Task: estimate the ML-DFT (r2SCAN) result for Co3PdSi4Y2 (space group P-4m2).
Answer: plasma frequency 3.61 eV

Task: estimate the ML-DFT (r2SCAN) result for Al2Ga5Mg4Zn6Zr2 (space group P3m1).
Answer: plasma frequency 3.79 eV

Q: What does ML-DFT (r2SCAN) give for Sr3IrAu (space group P21/c)?
A: The plasma frequency is 1.71 eV.

Task: estimate the ML-DFT (r2SCAN) result for SrLaGa4 (space group P6/mmm).
Answer: plasma frequency 3.00 eV